| formula | space group | functional | interband ε2 at 0.5 eV |
|---|---|---|---|
| Al4Ru5In | P4/mmm, tetragonal | ML-r2SCAN meta-GGA | 42.3 |
| PdPt6Al | P4/mmm, tetragonal | ML-r2SCAN meta-GGA | 116 |
| MgPd6Ag2 | Immm, orthorhombic | ML-r2SCAN meta-GGA | 79 |
| Sr2AuNi3 | Fmmm, orthorhombic | ML-r2SCAN meta-GGA | 36.0 |
| Ba3Ir2In | P4/mmm | ML-r2SCAN meta-GGA | 33.9 |
| Sr3Rh7P2 | R-3m | ML-r2SCAN meta-GGA | 72 |
| Ca2As3 | Immm, orthorhombic | ML-r2SCAN+rVV10 | 5.7 |
| BaSrBi5Au2Se2 | Cc, monoclinic | ML-r2SCAN+rVV10 | 30.3 |
| Al3Cu5 | R-3m | ML-r2SCAN meta-GGA | 29.4 |
| Ba2CuAu3Bi4 | P-4m2, tetragonal | ML-r2SCAN+rVV10 | 44.5 |
| BrNi4Cu | Fm-3m, cubic | ML-r2SCAN meta-GGA | 65 |
| Au6Zn5Ga | Cmmm, orthorhombic | ML-r2SCAN meta-GGA | 61 |
| Na3Ir4Ge4 | I-43m, cubic | ML-r2SCAN meta-GGA | 47 |
| YRh6Ge3Si | P-6m2, hexagonal | ML-r2SCAN meta-GGA | 41.9 |
| LaNbFe8Si6Ge6 | I-42m, tetragonal | ML-r2SCAN meta-GGA | 26.6 |
| Ti2Al2CuIrPd6Pt | P1, triclinic | ML-r2SCAN meta-GGA | 52 |
| AgCrIn2 | Pnnm, orthorhombic | ML-r2SCAN meta-GGA | 50 |
| La2CuAg3Al4 | P-1, triclinic | ML-r2SCAN meta-GGA | 73 |
| PtMnO2 | R-3m, rhombohedral | ML-r2SCAN meta-GGA | 22.0 |
| YTiTaIr2 | I-4m2, tetragonal | ML-r2SCAN meta-GGA | 47 |
| MgCu3Al9 | P6_3cm, hexagonal | ML-r2SCAN meta-GGA | 193 |
| YRuSb2 | R-3m, rhombohedral | ML-r2SCAN+rVV10 | 29.6 |
| ScMgSi | I4/mmm, tetragonal | ML-r2SCAN meta-GGA | 28.7 |
| NbCoRhIn | F-43m, cubic | ML-r2SCAN meta-GGA | 5.0 |
| Mg5Zn6Sb | Immm, orthorhombic | ML-r2SCAN meta-GGA | 149 |
| NiRh15 | P-6m2, hexagonal | ML-r2SCAN meta-GGA | 216 |
| Hf2NiRh | P2_1/m, monoclinic | ML-r2SCAN meta-GGA | 66 |
| Zr2Ru12Sn7 | P-6 | ML-r2SCAN meta-GGA | 74 |
| Hf7P4 | C2/m | ML-r2SCAN meta-GGA | 60 |
| Hf12Al2Zn5Ru5 | P4/mmm, tetragonal | ML-r2SCAN meta-GGA | 43.2 |
| Sc3SiC | P4/mbm, tetragonal | ML-r2SCAN meta-GGA | 6.1 |
| Co3Cr4 | P6/mmm, hexagonal | ML-r2SCAN meta-GGA | 94 |